Estimates, from a fitted model

# ML-estimated work function [eV]; ML-estimated shear modulus [GPa]; ML-estimated Debye temperature Θ_D [K]
Ba₆SiS₅ 2.62, 21.7, 222
H₀.₅₅Sn₁.₄₅N₂ 4.70, 70, 420
YbGaO₃ 4.44, 86, 481
Ba0.23La0.77MnO3 4.45, 75, 454
CsNi₂As₂ 1.29, 19.6, 194
P₀.₉₅N₀.₀₅ 4.69, 19.8, 317
Ho₆Mn 3.18, 25.3, 183
monoclinic As₇H₅ [P2₁/c] 4.54, 9.8, 205
La0.95Sr0.05B6 2.76, 124, 743
Sr0.92Ba0.08TiO3 4.34, 105, 504
HoPd3S3.9Se0.1 4.98, 30.2, 255
Ho₀.₉₅Ce₀.₀₅ 3.14, 24.8, 180
TiC₀.₈₆₄₉Ge₀.₀₉₆₁ 4.21, 165, 841
MgC12Br2N4 5.17, 10.3, 263
Sr₁.₂La₁.₈Mn₂O₇ 3.80, 71, 440
Sb₂PbS₆ 4.82, 17.6, 204